Rough figures, taken from calculations and perturbed at random.

Using approximate HSE06+SOC, we find that the hole barrier from Si0.25Ge0.75 into Ge for the interface of Ge0.75Si0.25 with germanium, (110) orientation, at the in-plane lattice constant of Si0.25Ge0.75 is about -0.22 eV.
The approximate HSE06+SOC functional places the segregation energy relative to the bulk for B for Si in plane 5 (site 2, with 4 Si as neighbours) at a contact of amorphous Ti0.50Si0.50 on Si, sample 20 at about -0.36 eV.
Going by approximate HSE06 hybrid DFT, the (+2/+1) CTL above the VBM for an arsenic–aluminum defect pair (As_C–Al_C) in C (Fd-3m) should be about 0.52 eV.
The free energy of grain boundary segregation for iridium in copper at 750 K, according to approximate r2SCAN meta-GGA, is 0.0 eV.
We consider a sulfur–hafnium defect pair (S_O–Hf_Si) in low quartz (SiO2) (remark: Hf_Si–S_O(+3) may not be converged; the host may rearrange around Hf_Si–S_O(+2)), for which the approximate HSE06 hybrid DFT (+3/+2) CTL above the VBM is 0.6 eV.
According to approximate HSE06 hybrid DFT, the E_bind for Al_Ge′ + H_i^• ⇌ (Al_Ge-H_i)^× (energy cost of separating the pair) for a hydrogen–aluminum defect pair (H_i–Al_Ge) in quartz-type GeO2 equals 1.3 eV.
Our approximate r2SCAN meta-GGA estimate of the ΔEm ([1 1 0] direction) for Vac_Ti-mediated Ni_Ti diffusion in TiSi2 (Fddd, C54) is 3.66 eV.
In the case of monolayer ZrS2 on HfTe2, the unrelaxed W_sep from approximate r2SCAN+rVV10 is about 0.01 J/m^2.
Note that the approximate HSE06 hybrid DFT E_bind for Ge_Si^× + C_i′ ⇌ (Ge_Si-C_i)′ (energy cost of separating the pair) for Ge on Si's site next to interstitial C in 4H-SiC (P63mc) is -0.16 eV.
Entry for I4/m Ti4O5(001) on P-4m2 InGaSb2(100) [zincblende (110)] (remark: this method failed a lab check: work of separation): approximate r2SCAN+rVV10 ideal work of separation (W_sep) = about 1.1 J/m^2.
The entry for silver in ruthenium at 550 K records the approximate r2SCAN meta-GGA minimum segregation energy as about -1.4 eV.
Turning to O on As's site next to Te on As's site in zinc-blende AlAs (F-43m), the approximate r2SCAN meta-GGA minimum computed energy of the pair at 5.68 Å relative to the pair at its shortest separation (total charge +2) amounts to -0.02 eV.
What does approximate HSE06+SOC give for the hole barrier from InAs0.125P0.875 into In0.5625Ga0.4375As0.8125P0.1875 of the interface of InP0.875As0.125 with In0.5625Ga0.4375As0.8125P0.1875, (001) orientation, at the in-plane lattice constant of InP? -0.12 eV.
The short answer is that the approximate r2SCAN meta-GGA substitutional dopant energy in the sixth germanium atomic layer from the interface, referenced to the primary interface site for the Si0.5Ge0.5/Ge(001) heterojunction with an interfacial Ge or Si atom replaced by P (1.55×10¹⁴ cm⁻²) (remark: the alloy is an ordered stand-in) is 0.2 eV.
The approximate HSE06 hybrid DFT number for the (-1/-2) CTL above the VBM of a calcium–calcium defect pair (Ca_La–Ca_La) in rhombohedral LaAlO3 (R-3c) is 0.49 eV.
System: a sulfur–sulfur defect pair (S_N–S_N) in BN (F-43m); functional: approximate HSE06 hybrid DFT; E_bind for neutral defects (energy cost of separating the pair): 0.45 eV.
The short answer is that the approximate r2SCAN meta-GGA E_seg (relative to bulk Si0.5Ge0.5) for the Si0.5Ge0.5/Ge(001) heterojunction with an interfacial Ge or Si atom replaced by C (0.78×10¹⁴ cm⁻²) (remark: the alloy is an ordered stand-in) is about 0.0 eV.
